# Approximate values from a learned model (not calculations)

compound  space group  theory  maximum ρλ over the transport axes [×10⁻¹⁶ Ω m²]
Pt₂BiSb₂  P1  ML-r2SCAN+rVV10  35.4
Pd4Mg4Ga  I4/mmm  ML-r2SCAN  11.9
Zr2MgRh5  Pbam  ML-r2SCAN  18.4
CuSe  C2/m  ML-r2SCAN  65
La₂Y₆MnFe₃Ge₄  P4̄m2  ML-r2SCAN  89
NbErSi  P6₃cm  ML-r2SCAN  53
ScCuSi  P2₁/c  ML-r2SCAN  49.1
La₆Y₁₂As₄Pt₅Se₉  P1  ML-r2SCAN  78